Rough figures, taken from calculations and perturbed at random.

With the approximate HSE06 hybrid DFT functional, the metastable charge-state transition level (−1/−2) under the CBM for the F-N pair (F_O–N_O) in sinoite (disilicon dinitride oxide) (remark: F_O–N_O(-2) has rearranged away from the named sites) works out to 3.0 eV.
Evaluating the relative energy of the most stable configuration found at 3.22 Å separation (q = 0, closest pair set to zero) for Ge on Al's site next to N on O's site in alpha-Al2O3 (R-3c) with approximate r2SCAN meta-GGA gives 1.12 eV.
Here the ΔEc (SiC relative to BaF2) for F-43m SiC(110) on Fm-3m BaF2(110) is given by approximate r2SCAN+rVV10 with HSE06 band edges as -1.49 eV.
Estimated metastable charge-state transition level (0/−1) under the CBM for the Sc-F pair (Sc_Ga–F_i) in wurtzite gallium(III) nitride (remark: Sc_Ga–F_i can rearrange into a lower defect) (approximate HSE06 hybrid DFT): 2.28 eV.
We report the approximate HSE06 hybrid DFT charge-state transition level (0/−1) referenced to the VBM for the O-F pair (O_C–F_i) in 4H-carborundum (P63mc, No. 186) (remark: at or just beyond a band edge in HSE06) as 3.30 eV.
Turning to a-ZrO2 with a largely disordered AlIr metal gate, with 2 interfacial O atoms per nm² (remark: a learned potential made the glass), the approximate r2SCAN meta-GGA rigid work of separation amounts to 3.94 J m-2.
For the As-vacancy pair (As_Ge–Vac_Ge) in rutile germanium oxide (remark: As_Ge–v_Ge can rearrange into a lower defect), we find the approximate HSE06 hybrid DFT metastable charge-state transition level (−1/−2) referenced to the VBM to be 1.18 eV.
As for the B-F pair (B_Be–F_O) in wurtzite beryllia (P63mc, No. 186) (remark: B_Be–F_O can rearrange into a lower defect), the charge-state transition level (+2/+1) referenced to the VBM with approximate r2SCAN meta-GGA comes out at 5.01 eV.
In the case of the Si/Si0.75Ge0.25(001) heterojunction with Na incorporated interstitially at the interface (1.66×10¹⁴ atoms/cm²) (remark: the alloy is an ordered stand-in), the relative energy of the interface interstitial (main interface site as zero) from approximate HSE06 hybrid DFT is about 0.02 eV.
This section concerns Hf on Si's site next to Hf on Si's site in alpha-quartz SiO2 (P3221), whose binding energy ((Hf_Si–Hf_Si)^× from Hf_Si^× + Hf_Si^×, energy cost of separating the pair) in approximate r2SCAN meta-GGA is -0.52 eV.
Question: For Vac_Rh-mediated Mo_Rh diffusion in metallic rhodium (Fm-3m, No. 225, fcc), what is the binding energy between a solute atom and a vacancy (positive if favourable) in approximate r2SCAN meta-GGA? Answer: about -0.08 eV.
As for the Ca-Mg pair (Ca_Hf–Mg_Hf) in monoclinic hafnium dioxide (remark: the host may rearrange around Ca_Hf–Mg_Hf(-2)), the metastable charge-state transition level (−2/−3) referenced to the VBM with approximate HSE06 hybrid DFT comes out at about 2.21 eV.
This section concerns the F-N pair (F_O–N_O) in magnesia (Fm-3m, No. 225), whose relative energy of the most stable configuration found at 4.21 Å separation (q = 0, closest pair set to zero) in approximate r2SCAN meta-GGA is about 0.27 eV.
